Estimated by a model fitted to DFT

Crystal & Space group & Case & Theory & Remark & Result \\
\hline
wurtzite AlN & - & Sr on the Al sublattice as a nearest neighbour of the Ga_Al substitutional defect & estimated HSE06 & shallow levels aren't counted & 0/-1 thermodynamic level below the CBM 4.32 eV \\
GeO2 & P42/mnm & C on O moving with a neighbouring V_O [0], rutile & ML-r2SCAN & - & hopping barrier for long-range diffusion 2.87 eV \\
monoclinic HfO2 & P21/c & nearest-neighbor pair of a Cu_i interstitial and a Ti_Hf substitution & ML-estimated HSE06 & shallow levels aren't counted & thermodynamic charge transition level (-1/-2) from the valence band 5.28 eV \\
Si-I & - & germanium on the silicon site next to a manganese atom at an interstitial site & ML-predicted HSE06 & - & binding energy (positive if they attract) (Fermi level at mid-gap) 0.05 eV \\
bixbyite Y2O3 & - & interstitial Li and W occupying one Y site side by side & ML-estimated HSE06 & - & binding energy for W_Y(+3) + Li_i(+1) → W_Y–Li_i(+4) -0.43 eV \\
bulk 2H-WSe2 & - & single Ta atom replacing W as a nearest neighbour of the C-on-Se substitution & ML-HSE06 & - & binding energy (positive if they attract) (C_Se(0) + Ta_W(-1) → C_Se–Ta_W(-1)) 0.02 eV \\
rock-salt MgO & - & nearest-neighbor pair of Hf at a Mg site and Ge at a Mg site & estimated HSE06 & - & neutral complex dissociation energy 1.4 eV \\
4H-SiC & - & interstitial Ti atom carrying total charge +4 & surrogate r2SCAN & - & migration enthalpy 2.46 eV \\
germanium & - & carbon substituting for germanium next to a tellurium atom occupying a germanium site & ML-estimated HSE06 & - & binding energy associated with C_Ge(0) + Te_Ge(+2) + 2 e⁻ → C_Ge–Te_Ge(0) 0.42 eV \\
hafnon, HfSiO4 & - & Na on Si's site next to interstitial F & surrogate HSE06 & - & binding energy, neutral complex from neutral partners 2.06 eV \\
SiGe, ordered as zinc blende (the real alloy is random) & - & interstitial F beside Fe at a Ge site & ML-predicted HSE06 & - & binding energy of the 0 complex 0.74 eV \\
wurtzite GaN & P63mc & Ca_Ga-Mn_i complex & surrogate HSE06 & - & charge-conserving binding energy for Ca_Ga(-1) + Mn_i(+3) → Ca_Ga–Mn_i(+2) 2.1 eV \\